These calculated values have been blurred a little, so none is exact

monoclinic HfO2, nearest-neighbor pair of a lithium interstitial and sulfur in place of one oxygen atom / approximate HSE06 (remark: some electrons of S_O–Li_i(0) may be the host's own; a level of S_O–Li_i may be missing) / binding energy with pair and constituents neutral: -0.17 eV